# Surrogate-model predictions for possibly hypothetical materials (not first-principles results)

a-Ge₆Se₈₉Te₅ by ML-r2SCAN+rVV10 (remark: a learned potential made the glass) → density 4.3 g/cm3
amorphous Sb43Se28Te29 by ML-r2SCAN+rVV10 (remark: a learned potential made the glass) → density 5.6 g/cm3
a-Ba₀.₈₅Al₀.₀₈Zr₀.₀₇O₀.₉₉₇N₀.₀₇₅ by ML-r2SCAN+rVV10 (remark: a learned potential made the glass) → density 5.4 g/cm3
amorphous Ba56Nb37Si7 oxide by ML-r2SCAN+rVV10 (remark: a learned potential made the glass) → density 4.9 g/cm3
amorphous Ge46Ti40Nb14 oxide by ML-r2SCAN+rVV10 (remark: a learned potential made the glass) → density 3.9 g/cm3
amorphous 70.4HfO₂-23.5Lu₂O₃-6.2ZrO₂ (mol%) by ML-r2SCAN+rVV10 (remark: a learned potential made the glass) → density 9.2 g/cm3
amorphous In19Te23S23Se35 by ML-r2SCAN+rVV10 (remark: a learned potential made the glass) → density 4.9 g/cm3
a-Hf₀.₇₈La₀.₂₂O₁.₀₄₆N₀.₅₆₃ by ML-r2SCAN+rVV10 (remark: a learned potential made the glass) → density 9.0 g/cm3
amorphous 37.9In₂O₃-52.4SiO₂-9.7GeO₂ (mol%) by ML-r2SCAN+rVV10 (remark: a learned potential made the glass) → density 4.9 g/cm3
amorphous Si67Ni33 oxide by ML-r2SCAN+rVV10 (remark: a learned potential made the glass) → density 2.8 g/cm3
a-Si₀.₉B₀.₁O₀.₇₈N₀.₇₈ by ML-r2SCAN+rVV10 (remark: a learned potential made the glass) → density 2.6 g/cm3
amorphous 71.8TeO₂-28.2Al₂O₃ (mol%) by ML-r2SCAN+rVV10 (remark: a learned potential made the glass) → density 4.7 g/cm3
amorphous B37Ge23Al21Si19 oxide by ML-r2SCAN+rVV10 (remark: a learned potential made the glass) → density 2.6 g/cm3
amorphous Hf44Ge40Zn16 oxide by ML-r2SCAN+rVV10 (remark: a learned potential made the glass) → density 6.8 g/cm3
amorphous Ca50Nb26In15Hf9 oxide by ML-r2SCAN+rVV10 (remark: a learned potential made the glass) → density 4.7 g/cm3
amorphous 76.5SiO₂-18.4ZrO₂-2Al₂O₃-3.1SrO (mol%) by ML-r2SCAN+rVV10 (remark: a learned potential made the glass) → density 2.8 g/cm3
Ti₆₂Fe₁₄B₂₄ amorphous alloy by ML-r²SCAN (remark: a learned potential made the glass) → density 5.0 g/cm3
a-Ge₅₄Te₂₄Se₂₂ by ML-r2SCAN+rVV10 (remark: a learned potential made the glass) → density 5.2 g/cm3
a-Fe₃₀P₂₇Hf₃₂N₁₁ by ML-r²SCAN (remark: a learned potential made the glass) → density 9.8 g/cm3
a-Sb₁₆Te₃₇Se₄₇ by ML-r2SCAN+rVV10 (remark: a learned potential made the glass) → density 5.3 g/cm3
amorphous 96.4ZrO₂-3.6La₂O₃ (mol%) by ML-r2SCAN+rVV10 (remark: a learned potential made the glass) → density 5.6 g/cm3
amorphous 50.8In₂O₃·41.3ZnO·7.9Ga₂O₃ by ML-r2SCAN+rVV10 (remark: a learned potential made the glass) → density 6.5 g/cm3
amorphous Ni58Nb42 by ML-r²SCAN (remark: a learned potential made the glass) → density 8.8 g/cm3
amorphous Ga52Zn29S19 oxide by ML-r2SCAN+rVV10 (remark: a learned potential made the glass) → density 4.6 g/cm3
amorphous 34.2Ta₂O₅-65.8WO₃ (mol%) by ML-r2SCAN+rVV10 (remark: a learned potential made the glass) → density 6.2 g/cm3
amorphous Ni97Al3 oxide by ML-r2SCAN+rVV10 (remark: a learned potential made the glass) → density 5.7 g/cm3
amorphous Mo46B31Au23 by ML-r²SCAN (remark: a learned potential made the glass) → density 11.6 g/cm3
amorphous 55.2SiO₂-40.6GeO₂-4.2Al₂O₃ (mol%) by ML-r2SCAN+rVV10 (remark: a learned potential made the glass) → density 2.8 g/cm3
amorphous Mo43Al31Y15Zr11 by ML-r²SCAN (remark: a learned potential made the glass) → density 6.4 g/cm3
W₃₀Ni₃₆P₁₀B₂₄ amorphous alloy by ML-r²SCAN (remark: a learned potential made the glass) → density 12.0 g/cm3
amorphous 48.1In₂O₃-29.6SiO₂-22.2MgO (mol%) by ML-r2SCAN+rVV10 (remark: a learned potential made the glass) → density 5.6 g/cm3
amorphous 21.9Al₂O₃-34.4SrO-33.1HfO₂-10.6Nb₂O₅ (mol%) by ML-r2SCAN+rVV10 (remark: a learned potential made the glass) → density 5.4 g/cm3